# Machine-learning estimates for real and hypothetical materials

Calculations on the (11-20) surface of HgSbTe3 (R3m) with ML-RPBE yield a RPBE adsorption energy of H of 0.3 eV.
Calculations on Fd-3m LiZn(100) on P21/c As2Se3(010) with ML-r2SCAN+rVV10 with HSE06 band edges (remark: this method failed a lab check) yield an n-SBH of 1.0 eV.
Calculations on cubic Pd3Sn3In3Zr3K2 (F-43m) with ML-HSE06 yield an estimated band-gap energy of 0.0 eV.
Calculations on a LaRu2 (110) contact to ZnPdF6 (01-12) with ML-r2SCAN+rVV10 with HSE06 band edges (remark: this method failed a lab check) yield an n-SBH of 0.6 eV.
Calculations on monoclinic WSnYLiO6 (P21) with ML-HSE06 yield a high-frequency dielectric constant of 4.5.
With ML-r2SCAN+rVV10 with HSE06 band edges, we obtain for an YB2 (10-10) contact to cubic La2O3 (110) (remark: this method failed a lab check) an n-SBH of 1.3 eV.
Calculations on Nb_Mo in orthorhombic ordered W0.5Mo0.5S2 (Amm2) with ML-HSE06 (remark: further charges may be stable) yield an acceptor ionization energy (0/1−) of 0.1 eV.
Calculations on NiAs in bilayer form with ML-r2SCAN+rVV10 (remark: this method failed a lab check) yield a separation energy per unit area of 0.49 J/m2.
Calculations on the (10-1) surface of InGeO3 (C2/c) (from the bulk band edges) with ML-HSE06 yield a valence band maximum below the vacuum level of 6.8 eV.
Calculations on Pb migration by the vacancy mechanism in Pb2SiTiO6 (I4mm) (charge: 2, path: the easiest) with ML-r2SCAN on a learned potential's paths yield a diffusion energy barrier of 2.8 eV.
Calculations on orthorhombic CrLiCs2S4 (Fddd) with ML-r2SCAN+rVV10 yield a heat of formation of -1.2 eV per atom.
With ML-r2SCAN, we obtain for Yb2ScMgO6 (Fm-3m) an estimated band-gap energy of 0.0 eV.
With ML-r2SCAN+rVV10 with HSE06 band edges, we obtain for a Cu2SnTe3 (010) contact to CdSiAs2 (110) (remark: this method failed a lab check) an n-SBH of 0.9 eV.
Calculations on tetragonal cadmium thiogallate (CdGa2S4) (I-4) with ML-r2SCAN yield a lattice contribution to the thermal conductivity at 300 K (directional average, single isotope per element, r2SCAN + BTE) of 8 W/(m·K).
With ML-r2SCAN, we obtain for orthorhombic Pd3Sr2 (Cmce) an estimated band-gap energy of 0.0 eV.
With ML-r2SCAN+rVV10, we obtain for the RhTe2/Sb2Te3 monolayer junction a W_ad (unrelaxed) of 0.4 J/m2.
With ML-r2SCAN, we obtain for tetragonal GaAu7Ca2 (P-4m2) an estimated band-gap energy of 0.0 eV.
With ML-r2SCAN, we obtain for amorphous Si26.7Li20.2O32.4N20.7 (remark: a learned potential made the glass) an E_form of -2.1 eV per atom.
With ML-r2SCAN+rVV10 with HSE06 band edges, we obtain for a Mo (110) coating on β-silicon nitride-structured Si3N4 (10−10) an n-SBH of 3.2 eV.
Calculations on fcc Co (100) deposited on Cr (100) with ML-r2SCAN+rVV10 (remark: this method failed a lab check) yield a work of separation per unit area of 3.9 J/m2.
With ML-r2SCAN, we obtain for the amorphous Al2O3/crystalline NbZr interface (remark: a learned potential made the glass) a W_sep (unrelaxed) of 3.7 J/m2.
Calculations on monoclinic ordered Gd2Se0.5S2.5 (C2/m) with ML-r2SCAN+rVV10 yield a m_h of 1.1 m_0.
With ML-r2SCAN, we obtain for orthorhombic SnNi3Y4 (Pmm2) a heat of formation of -0.5 eV per atom.
Calculations on an Os (0001) coating on YAlO3 (010) with ML-r2SCAN+rVV10 with HSE06 band edges yield an n-SBH of 4.1 eV.